Estimates, from a fitted model

Columns: ML-estimated fundamental band gap [eV]; ML-estimated polycrystalline shear modulus [GPa]; ML-estimated highest phonon frequency [cm⁻¹]; ML-estimated enthalpy of formation from the elements [eV/atom]; ML-estimated bulk modulus [GPa]
Eu₀.₂Ho₀.₈SH₃CO₇ | 3.73 23.2 2800 -1.84 51
HfS₀.₇Se₁.₃ | 1.40 25.6 300 -1.59 37
Cd₄SnSe₆ (Cc) | 1.47 14.9 230 -0.60 35
CuGa₀.₉₅Sn₀.₀₅S₂ | 2.36 35.9 370 -0.73 90
La₀.₀₁Ge₃Bi₃.₉₉O₁₂ | 3.94 41.5 820 -1.66 61
FeAg₀.₉K₀.₁S₂ | 0.87 14.5 380 -0.45 47
Cu₂CdGeS₀.₂₅Se₃.₇₅ (Pmn2₁) | 1.35 23.2 320 -0.41 66
Si₀.₉₅As₀.₀₅ (Fd3̄m) | 1.05 58 530 -0.05 90